# Approximate values from a learned model for possibly hypothetical materials (not calculations)

[ML-r2SCAN+rVV10] monolayer Bi2Se3 on Co(10-10): work per unit area to rigidly separate the interface = 3.24 J m-2
[ML-r2SCAN+rVV10] monolayer ZrS3 on Au(100): work per unit area to rigidly separate the interface = 0.63 J m-2
[ML-r2SCAN+rVV10] monolayer WSi2N4 on W(110): work per unit area to rigidly separate the interface = 0.42 J m-2
[ML-r2SCAN+rVV10] NiAl(110)/1L PtS₂ contact: work per unit area to rigidly separate the interface = 1.35 J m-2
[ML-r2SCAN+rVV10] monolayer MoTe2 on AuIn2(111): work per unit area to rigidly separate the interface = 0.46 J m-2
[ML-r2SCAN+rVV10] Co(10-10)/1L ZrS₂ contact: work per unit area to rigidly separate the interface = 1.79 J m-2
[ML-r2SCAN+rVV10] CuZn(110)/1L GeSe contact: work per unit area to rigidly separate the interface = 1.12 J m-2
[ML-r2SCAN+rVV10] monolayer MoSi2N4 on HfN(100): work per unit area to rigidly separate the interface = 0.83 J m-2
[ML-r2SCAN+rVV10] NbN(100)/1L GeS contact: work per unit area to rigidly separate the interface = 1.68 J m-2
[ML-r2SCAN+rVV10] monolayer GaS on Pb(110): work per unit area to rigidly separate the interface = 0.28 J m-2
[ML-r2SCAN+rVV10] monolayer PbI2 on ZrSiSe: work per unit area to rigidly separate the interface = 0.21 J m-2
[ML-r2SCAN+rVV10] VTe₂/1L InSe contact: work per unit area to rigidly separate the interface = 0.25 J m-2